# Surrogate-model predictions for real and hypothetical materials (not first-principles results)

Y₄RaBaSe₂O₁₂ (space group No. 4) was studied in ML-r²SCAN, where its static dielectric constant κ equals 18.6.
Within ML-r2SCAN+U and HSE06, BaTe₂Cr₂CaO₉ (space group No. 65) is found to have a static dielectric constant κ of 18.2.
Sn3Te2S (space group P3m1) was studied in ML-r2SCAN and r2SCAN+rVV10, where its static dielectric constant κ equals 129.
Within ML-r²SCAN, Na₃Be₆Si₂B₁₅Pb₃O₃₇ (space group No. 14) is found to have a static dielectric constant κ of 8.4.
Within ML-r2SCAN and HSE06, NiSrF₅ (space group No. 15) is found to have a static dielectric constant κ of 5.85.
LiCrVO4 (space group Imma) was studied in ML-r2SCAN+U and HSE06, where its static dielectric constant κ equals 12.6.
Within ML-r²SCAN, Li6In3Ga5P10 (space group C2) is found to have a static dielectric constant κ of 14.0.
Within ML-r2SCAN and r2SCAN+rVV10, CdBeTe2 (space group I-42d) is found to have a static dielectric constant κ of 9.9.
Within ML-HSE, NbZrAlO₆ (space group No. 150) is found to have a static dielectric constant κ of 32.4.
Within ML-r2SCAN and r2SCAN+rVV10, NdTlSe₂ (space group No. 166) is found to have a static dielectric constant κ of 20.9.
Within ML-r2SCAN+U and HSE06, Pb3Fe2(SeO3)6 (space group R-3c) is found to have a static dielectric constant κ of 17.0.
Within ML-r²SCAN, Fe2SiO4 (space group Pbca) is found to have a static dielectric constant κ of 10.1.
Within ML-r2SCAN and HSE06, Al2HSe3 (space group Cmmm) is found to have a static dielectric constant κ of 10.5.
Within ML-r2SCAN+U and HSE06, V₃FeCr₂O₈ (space group No. 166) is found to have a static dielectric constant κ of 12.6.
Within ML-r²SCAN, SrMoO3 (space group C2/m) is found to have a static dielectric constant κ of 28.2.
Within ML-r²SCAN, SnSiF6 (space group Fm-3m) is found to have a static dielectric constant κ of 13.0.